yttrium aluminum fluoride YAlF6 (Fm-3m) by ML-HSE06 → ε_∞ 1.9
BaHf0.75Ti0.25O3/KTaO3 interface, strained to PrScO3 (001) by an ML model of a dielectric-dependent hybrid + spin-orbit coupling (remark: this method failed a lab check) → valence band step from KTaO3 to BaHf0.75Ti0.25O3 -0.1 eV